Estimates for ideal, clean interfaces

Cr5B3 (001) [I4/mcm] on top of Ta2Se (001) [P4/nmm] by surrogate r²SCAN+rVV10 -> work of separation per unit area 2.54 J/m²
SrNb4O6 (001) [P4/mmm] on top of CaAg (111) [Cmcm] by surrogate r²SCAN+rVV10 -> work of separation per unit area 1.91 J/m²
P63/mmc Re(0001) on Fm-3m TaC(100) by surrogate r²SCAN+rVV10 -> work of separation per unit area 3.59 J/m²
Mo5Ge3 (101) [I4/mcm] on top of Zr3O (0001) [R-3c] by surrogate r²SCAN+rVV10 -> work of separation per unit area 4.23 J/m²
ScNbO4 (110) [P2/c] on top of LaSb5O12 (10-14) [R-3m] by surrogate r²SCAN+rVV10 -> work of separation per unit area 1.16 J/m²
Ru (0001) [P63/mmc] on top of Sm2O2S (0001) [P-3m1] by surrogate r²SCAN+rVV10 (remark: this method failed a lab check: work of separation) -> work of separation per unit area 1.6 J/m²
Ti5Si3 (10-10) [P63/mcm] on top of LiPb (01-12) [R-3m] by surrogate r²SCAN+rVV10 -> work of separation per unit area 1.94 J/m²
TiRe (110) [Pm-3m] on top of CuGaS2 (110) [I-42d] by surrogate r²SCAN+rVV10 (remark: this method failed a lab check: work of separation) -> work of separation per unit area 2.76 J/m²
Sr2B2O5 (100) [P21/c] on top of ZnCN2 (110) [I-42d] by surrogate r²SCAN+rVV10 -> work of separation per unit area 0.98 J/m²
NbRh3 (100) [Pm-3m] on top of Pt (111) [Fm-3m] by surrogate r²SCAN+rVV10 -> work of separation per unit area 5.42 J/m²
Nb3Au (100) [Pm-3n] on top of FeSn (20-21) [P6/mmm] by surrogate r²SCAN+rVV10 -> work of separation per unit area 3.24 J/m²
Be (0001) on top of PbWO4 (101) by surrogate r²SCAN+rVV10 (remark: this method failed a lab check: a work of adhesion's change between two substrates) -> interface separation energy 0.62 J/m²
Au (100) [Fm-3m] on top of Zr3Te (110) [I-4] by surrogate r²SCAN+rVV10 -> work of separation per unit area 4.17 J/m²
Tl (0001) [P63/mmc] on top of CaF2 (111) [Fm-3m] by surrogate r²SCAN+rVV10 (remark: this method failed a lab check: work of separation) -> work of separation per unit area 0.32 J/m²
PtSi (101) [Pnma] on top of IrGe (101) [Pnma] by surrogate r²SCAN+rVV10 -> work of separation per unit area 3.39 J/m²
Nb3B4 (001) [Immm] on top of VB (010) [Cmcm] by surrogate r²SCAN+rVV10 -> work of separation per unit area 4.94 J/m²
AuZn (110) [Pm-3m] on top of NbGe2 (0001) [P6222] by surrogate r²SCAN+rVV10 -> work of separation per unit area 2.14 J/m²
ZrTe (10-10) [P-6m2] on top of NiB (010) [Cmcm] by surrogate r²SCAN+rVV10 -> work of separation per unit area 0.91 J/m²
Fd-3m YRh2(110) on Fm-3m VH2(110) by surrogate r²SCAN+rVV10 -> work of separation per unit area 3.49 J/m²
Sb2Se3 (100) [Pnma] on top of BiOCl (001) [P4/nmm] by surrogate r²SCAN+rVV10 -> work of separation per unit area 0.22 J/m²
La2Zr2O7 (110) [Fd-3m] on top of KMgH3 (110) [Pm-3m] by surrogate r²SCAN+rVV10 -> work of separation per unit area 0.63 J/m²
ThRh3 (110) [Pm-3m] on top of NbB (010) [Cmcm] by surrogate r²SCAN+rVV10 -> work of separation per unit area 5.36 J/m²
Pm-3n W(110) on Fd-3m SrPd2(111) by surrogate r²SCAN+rVV10 -> work of separation per unit area 2.68 J/m²
Cu3Sn (100) [Pmmn] on top of CoGa (110) [Pm-3m] by surrogate r²SCAN+rVV10 -> work of separation per unit area 2.65 J/m²
Cmc21 Rb2Se3(010) on Fm-3m Cs2TeBr6(100) by surrogate r²SCAN+rVV10 -> work of separation per unit area 0.25 J/m²
FeB (210) [Pnma] on top of Co2B (101) [I4/mcm] by surrogate r²SCAN+rVV10 -> work of separation per unit area 3.92 J/m²
NaN3 (01-12) [R-3m] on top of HfO2 (100) [Pca21] by surrogate r²SCAN+rVV10 -> work of separation per unit area 0.92 J/m²
ZrSi (010) [Cmcm] on top of SrPd2 (100) [Fd-3m] by surrogate r²SCAN+rVV10 -> work of separation per unit area 2.98 J/m²
Fm-3m K2Se(110) on R-3 MnTiO3(01-12) by surrogate r²SCAN+rVV10 -> work of separation per unit area 0.64 J/m²
Mo2C (010) [Pbcn] on top of MgH2 (110) [P42/mnm] by surrogate r²SCAN+rVV10 (remark: this method failed a lab check: work of separation) -> work of separation per unit area 2.38 J/m²
CoGa3 (111) [P42/mnm] on top of YGe (010) [Cmcm] by surrogate r²SCAN+rVV10 -> work of separation per unit area 2.17 J/m²
Pb(111) on ThO2(110) (fluorite structure) by surrogate r²SCAN+rVV10 (remark: this method failed a lab check: a work of adhesion's change between two substrates) -> interface separation energy 0.58 J/m²